Within ML-r2SCAN meta-GGA, Zr$_4$Zn$_7$Ni$_2$Pd [No. 22] is found to have a reflectance (450 nm) of 53.0 %.